Task: estimate the ML-DFT (r2SCAN) result for RbCu2SiGe4S3 (P3m1) (remark: without LO-TO splitting).
Answer: highest-frequency Γ mode without LO–TO splitting 470 cm-1

Task: estimate the ML-RPBE result for the (311) surface of Ta7WSi16 (P222).
Answer: N adsorption energy (RPBE) -0.77 eV

Task: estimate the ML-DFT (r2SCAN) result for B₃K₂NaO₆ (#5) (temperature: 300).
Answer: Tr(κL)/3 of the isotopically pure material at room temperature (BTE, r2SCAN functional) 1.19 W m-1 K-1

Q: What does ML-DFT (r2SCAN) give for AgBa₄Ga₄Ir (#15)?
A: The E_f is -0.44 eV/atom.